A machine-learned model estimated all of the following values to approximate the stated functional; they are not calculations or measurements. Some random noise has been added.

The ML-estimated r²SCAN+rVV10 functional places the work of separation after relaxation for an interface holding B at a dose of 1.0e15 cm^-2 between Cu(001) and V2C(111) (remark: this method has passed no lab check, and failed one on pairs that react) at 3.4 J m-2.
System: the Ag_i defect at the plane of contact between Er5Si3 (Mn5Si3 type) and Ge(111) (remark: an idealized interface); functional: ML-estimated r2SCAN; dopant segregation energy (best interface site relative to the semiconductor interior, negative if the interface is preferred): -2.26 eV.
In this work, the binding energy (positive if they attract) (between neutral defects) for the Fe$_{\mathrm{i}}$–N$_{\mathrm{i}}$ center in rhombohedral perovskite LaAlO$_3$ at the ML-estimated HSE06 level is 4.0 eV.
Estimated incremental binding energy (separate cluster and interstitial minus the combined complex, all neutral) for the complex formed when an interstitial Hf atom joins a dopant-vacancy complex of composition AsV in Ge (ML-estimated HSE06): 3.1 eV.
